Approximate values: calculated results with some random noise added.

Evaluating the upper bound on the migration barrier (in all three dimensions) for vacancy-assisted diffusion of substitutional hafnium on aluminum sites in Al$_2$O$_3$ (R-3c, no. 167, corundum, 2- charge state) with approximate DFT-r2SCAN gives 2.21 eV.
We consider zinc hopping between interstitial positions in C (Fd-3m, no. 227, diamond-cubic, neutral charge state) (remark: At the lowest form the closed shell isn't the lowest electronic state; In r2SCAN, at the lowest form, the triplet lies only -0.04 eV from the closed shell before it relaxes, and no path was calculated in it), for which the approximate DFT-r2SCAN migration barrier (along [1 0 -1]) is 2.47 eV.
The shift of the electron barrier that approximate HSE06 + spin-orbit coupling assigns to Ga for Si in plane 3 (site 2, with 1 Ge and 3 Si as neighbours) at a contact of amorphous Ti0.33(Si,Ge)0.67 on Si0.5Ge0.5, sample 4 is about 0.52 eV.
If you need the migration barrier (in all three dimensions) for tantalum hopping between interstitial positions in GeO$_2$ (P3$_1$21, no. 152, α-quartz, 5+ charge state) (remark: r2SCAN's barrier changed by +0.38 eV from the smaller supercell to the larger, so it may not be converged in the cell's size), approximate DFT-r2SCAN gives 1.49 eV.
Evaluating the electron barrier from the lower sheet into the upper for monolayer MoSTe stacked on monolayer MoTe$_2$ with approximate r2SCAN+rVV10 with HSE06 band edges gives about 0.74 eV.
Using approximate r2SCAN (VASP, relaxed, force limit: 0.01, spin orbit: False), we find that the shift of the electron barrier for tin incorporated in the film on the silicon site surrounded by 5 titanium and 2 silicon atoms (site 2) in sample 4 of silicon contacted with amorphous Ti$_{0.50}$Si$_{0.50}$ is about -0.06 eV.
For W(110) on Ti-ended Ti2SC(0001) (211 MAX structure), the work of separation expected from approximate r2SCAN+rVV10 is 4.88 J/m².
With approximate HSE06 + spin-orbit coupling, the shift of the electron barrier for Sn_Si at the a-Ti$_{0.50}$(Si,Ge)0.50/Si$_{0.5}$Ge$_{0.5}$ contact (sample 13, plane 5, site 1, neighbours: 3 Ge, 1 Si) is -0.16 eV.
The approximate DFT-r2SCAN data give the upper bound on the migration barrier (in all three dimensions) for arsenic hopping between interstitial positions in SnO$_2$ (P4$_2$/mnm, no. 136, rutile, 5+ charge state) as 2.11 eV.
If approximate HSE06 (VASP, unrelaxed, k points: 2) is used for sulfur incorporated in the film on the silicon site surrounded by 4 titanium and 1 silicon atoms (site 1) in sample 1 of silicon contacted with amorphous Ti$_{0.50}$Si$_{0.50}$, the resulting segregation energy from the bulk is -2.09 eV.
Our approximate DFT-r2SCAN estimate of the binding energy (positive if they attract) (S_O(+1) + S_O(+1) → S_O–S_O(+2)) for a sulfur–sulfur defect pair (S$_{\mathrm{O}}$–S$_{\mathrm{O}}$) in alpha-quartz SiO$_2$ (P3$_2$21, no. 154) is 0.2 eV.
Going by approximate DFT-r2SCAN, the unrelaxed work of separation for the interface between CuSr and a-SiO$_2$ (remark: a learned potential made the glass) should be about 1.7 J/m².
Property: metastable transition level above valence band (+4/+3); system: C on O's site next to Mg on Zr's site in monoclinic ZrO2 (P21/c); approximate DFT-r2SCAN value: 2.56 eV.
For a boron–bismuth defect pair (B$_{\mathrm{Si}}$–Bi$_{\mathrm{Si}}$) in diamond cubic Si (Fd-3m, no. 227), approximate DFT-HSE06 gives the binding energy (positive if they attract) (between neutral defects) as about 1.45 eV.
If you need the binding energy (positive if they attract) (F_O(+1) + v_O(0) → F_O–v_O(+1)) for a fluorine–vacancy defect pair (F$_{\mathrm{O}}$–V$_{\mathrm{O}}$) in α-quartz GeO$_2$ (P3$_1$21, no. 152), approximate DFT-r2SCAN gives about 0.38 eV.
The entry for monolayer WTe$_2$ stacked on monolayer MoS$_2$ (remark: this method failed a lab check: barrier for holes) records the approximate r2SCAN+rVV10 with HSE06 band edges hole barrier from the lower sheet into the upper as -1.55 eV.
The predicted electron barrier from the lower sheet into the upper for InSe on WTeS, using approximate r2SCAN+rVV10 with HSE06 band edges, is about 0.22 eV.
